Estimates from a network trained on simulations for known or invented materials

When Mg(N3)2 [C2/m] is calculated with ML-DFT-r2SCAN, the isotropic average of the lattice thermal conductivity tensor at 300 K without isotopic disorder (phonon Boltzmann equation, r2SCAN meta-GGA) is 3.4 W/(m K).

We ran ML-DFT-r2SCAN on an AuTc/a-SiO2 gate stack (remark: a learned potential made the glass) and found that its work of separation W_sep without relaxation is 0.10 J/m2.

When amorphous Mo60Ni23P17 alloy is calculated with ML-DFT-r2SCAN (remark: a learned potential made the glass; the modulus is about 15% above a fully relaxed glass's), the elastic modulus is 182 GPa.

We ran ML-DFT-HSE06 on substitutional Sn on the Sb site (Sn(Sb)) in ordered In0.2Al0.8Sb [Imm2, No. 44] (remark: further charges may be stable) and found that its acceptor level (0/-) above Ev is 0.17 eV.

We ran ML-DFT-HSE06 on interstitial Si in Li2In6Si3Se4 [I-42d] (remark: further charges may be stable) and found that its donor level (+/0) above Ev is 0.91 eV.

When a neutral Al vacancy (V(Al)) in LiAlSe2 [I-42d, No. 122] (aluminum-rich environment) is calculated with ML-DFT-r2SCAN, the formation energy E_f is 5.55 eV.

When a-La0.73Ta0.27O1.77 is calculated with ML-DFT-r2SCAN (remark: a learned potential made the glass), the static dielectric constant is 23.9.

We ran ML-DFT-r2SCAN on amorphous SiO2/HfO2 with an oxide layer of 50% Po and 50% Ti (remark: a learned potential made the glass; this method failed a lab check; the HfO2 is largely crystalline) and found that its ΔVth is -0.741 V.

We ran ML-r2SCAN+U on BaGa6Ni10O23 [P3m1, No. 156] (T/K = 300) and found that its κL (isotopically pure) is 7.5 W/(m K).

When Fe(110) on Sn-ended SrSnO3(010) (orthorhombic perovskite structure) is calculated with ML-r2SCAN+rVV10 with HSE06 band edges, the Schottky barrier Φn is 0.58 eV.

When CsGaHP3O10 [Pca21] is calculated with ML-DFT-r2SCAN, the predicted VBM–CBM gap is 5.80 eV.

When substitutional N on the O site (N(O)) in PbO [Pbcm, No. 57] (at the chemical potential limit most favorable to the defect) is calculated with ML-r2SCAN+rVV10 with HSE06 band edges (remark: further charges may be stable), the formation energy for EF in the middle of the band gap is 2.63 eV.

We ran ML-r2SCAN+rVV10 on Pm-3m VRh3(100) on Fm-3m GeTe(100) (remark: this method failed a lab check) and found that its W_sep is 3.16 J/m2.

When an Ag vacancy (V(Ag)) in AgNiScSe3 [P2_12_12_1, No. 19] is calculated with ML-r2SCAN with HSE06 band edges (remark: further charges may be stable), the acceptor level (0/-) above Ev is 0.02 eV.

When substitutional O on the P site (O(P)) in AsP5 [Cm, No. 8] (at the chemical potential limit most favorable to the defect) is calculated with ML-r2SCAN+rVV10 with HSE06 band edges (remark: further charges may be stable), the formation energy for EF in the middle of the band gap is 1.78 eV.

When CaGaON [P-1, No. 2] (T/K = 300) is calculated with ML-DFT-r2SCAN, the κL (isotopically pure) is 7.9 W/(m K).